ML-r²SCAN+rVV10 gives Ti(0001) on SiC(111)B (F-43m) (remark: this method failed a lab check) an interface separation energy of 6.12 J m⁻².
ML-r²SCAN+rVV10 gives Cmce Ga(001) on Pnma Pd3B(001) (remark: this method failed a lab check) an interface separation energy of 2.82 J m⁻².
ML-r²SCAN+rVV10 predicts that cubic CdS(110) on AgScSe2(10-10) (remark: this method failed a lab check) has an interface separation energy of 0.83 J m⁻².
ML-r²SCAN+rVV10 predicts that cubic ZnS(100) on Sr3Ti2O7(001) (remark: this method failed a lab check) has an interface separation energy of 1.11 J m⁻².
ML-r²SCAN+rVV10 gives C2/m Pt3Si(11-1) on Fd-3m MgCu2(111) (remark: this method failed a lab check) an interface separation energy of 3.66 J m⁻².
ML-r²SCAN+rVV10 predicts that R-3m YOF(0001) on R-3 CaSnO3(0001) (remark: this method failed a lab check) has an interface separation energy of 0.46 J m⁻².
ML-r²SCAN+rVV10 gives A15 W(100) on InGaAs2(100) [zincblende (110)] (remark: this method failed a lab check) an interface separation energy of 2.90 J m⁻².
ML-r²SCAN+rVV10 gives Fm-3m Al(111) on Pnma SrCaGe(001) (remark: this method failed a lab check) an interface separation energy of 1.20 J m⁻².
ML-r²SCAN+rVV10 gives HfSiS(001) on RuSi(110) (remark: this method failed a lab check) an interface separation energy of 0.98 J m⁻².
ML-r²SCAN+rVV10 gives Ta(100) on LaOF(001) (remark: this method failed a lab check) an interface separation energy of 1.41 J m⁻².
ML-r²SCAN+rVV10 predicts that La2SiO5(100) on polar orthorhombic ZrO2(100) (remark: this method failed a lab check) has an interface separation energy of 1.36 J m⁻².
ML-r²SCAN+rVV10 predicts that P42/mnm SnO2(101) on Fm-3m Au(111), fit 3 (remark: this method failed a lab check) has an interface separation energy of 1.23 J m⁻².
ML-r²SCAN+rVV10 gives LaOF(001) on Cu(111), lattice match 2 (remark: this method failed a lab check) an interface separation energy of 1.05 J m⁻².
ML-r²SCAN+rVV10 gives Ca2Sn(100) on MgO(100) (remark: this method failed a lab check) an interface separation energy of 0.54 J m⁻².
ML-r²SCAN+rVV10 gives CdCl2(0001) on tetragonal GeO2(100) (remark: this method failed a lab check) an interface separation energy of 0.21 J m⁻².
ML-r²SCAN+rVV10 predicts that KI(100) on cubic ZnS(110), lattice match 2 (remark: this method failed a lab check) has an interface separation energy of 0.20 J m⁻².
ML-r²SCAN+rVV10 gives cubic ZnS(100) on Gd3GaO6(110) (remark: this method failed a lab check) an interface separation energy of 1.17 J m⁻².
ML-r²SCAN+rVV10 gives Na(100) on Dy(10-10) (remark: this method failed a lab check) an interface separation energy of 0.91 J m⁻².
ML-r²SCAN+rVV10 predicts that HfMo2(110) on CdTe(110) (remark: this method failed a lab check) has an interface separation energy of 2.20 J m⁻².
ML-r²SCAN+rVV10 gives SrCaSn(101) on CsO(010) (remark: this method failed a lab check) an interface separation energy of 0.86 J m⁻².
ML-r²SCAN+rVV10 gives LiZn(111) on LaLuO3(001) (remark: this method failed a lab check) an interface separation energy of 1.21 J m⁻².
ML-r²SCAN+rVV10 gives NiS(11-20) on Bi2Te2S(0001) (remark: this method failed a lab check) an interface separation energy of 0.31 J m⁻².
ML-r²SCAN+rVV10 predicts that Ta2AlC(0001) on YVO4(110) (remark: this method failed a lab check) has an interface separation energy of 2.50 J m⁻².
ML-r²SCAN+rVV10 gives TiSi2(010) (Cmcm) on Cu2CdSnS4(001) (remark: this method failed a lab check) an interface separation energy of 1.88 J m⁻².
ML-r²SCAN+rVV10 gives As(0001) on Si3Ge(110) [diamond structure (100)] (remark: this method failed a lab check) an interface separation energy of 1.13 J m⁻².
ML-r²SCAN+rVV10 predicts that P4/mmm Ba2Nb5O9(001) on I4mm BaSrTi2O6(110) [perovskite (100)] (remark: this method failed a lab check) has an interface separation energy of 2.81 J m⁻².
ML-r²SCAN+rVV10 predicts that P-421m BaS3(100) on Fddd RuAl2(111) (remark: this method failed a lab check) has an interface separation energy of 1.87 J m⁻².
ML-r²SCAN+rVV10 predicts that Sr2ZnN2(001) on SrMnO3(100) (remark: this method failed a lab check) has an interface separation energy of 3.42 J m⁻².
ML-r²SCAN+rVV10 gives P2O5(100) on FeAl6(001) (remark: this method failed a lab check) an interface separation energy of 0.38 J m⁻².
ML-r²SCAN+rVV10 gives PbTe(111) on MgSe(100) (remark: this method failed a lab check) an interface separation energy of 0.30 J m⁻².
ML-r²SCAN+rVV10 gives Fm-3m Cu(100) on P42/mnm TiO2(100) (remark: this method failed a lab check) an interface separation energy of 0.90 J m⁻².
ML-r²SCAN+rVV10 gives Fm-3m Pt(100) on Pmmn Cu3Sn(021), fit 4 (remark: this method failed a lab check) an interface separation energy of 3.91 J m⁻².